# Values estimated by a neural network for real and hypothetical materials (not first-principles results)

We ran ML-r2SCAN on HgZn3Se4 [I-42m] and found that its electron effective mass is 0.098 m_e.
We ran ML-r2SCAN on CaTa2Se6 [Pbcn] and found that its mean linear thermal expansion at 300 K is 11.9 ppm/K.
When Y11Rh4In9 [Cmmm] is calculated with ML-r2SCAN, the formation energy is -0.75 eV/atom.
When Sn on the Bi site in CsLi2Bi [P-3m1] is calculated with ML-r²SCAN+rVV10 with HSE06 band edges (remark: further charges may be stable), the transition level above valence band (+1/0) is 0.03 eV.
We ran ML-r²SCAN with hybrid band edges on an a-Y0.6Dy0.4O1.5 gate dielectric on Si (remark: a learned potential made the glass; this method failed a lab check; 4f levels left out) and found that its electron barrier is 1.56 eV.
We ran ML-r²SCAN+rVV10 on monolayer GaTe on Ru(10-11) and found that its unrelaxed work of separation is 1.46 J/m².
When interstitial O in BaBi2O4 [Pnma] (in the growth that favours it most) is calculated with ML-r²SCAN with HSE06 band edges (remark: further charges may be stable), the formation energy with Fermi level in mid gap is 1.03 eV.
When the AlGaSb (Al content 75%)/InAlAs (In content 31.25%) heterojunction, (110) orientation, at the in-plane lattice constant of InAs is calculated with ML-HSE06 + spin-orbit coupling (remark: this method failed a lab check), the hole barrier from the first layer into the second is 0.52 eV.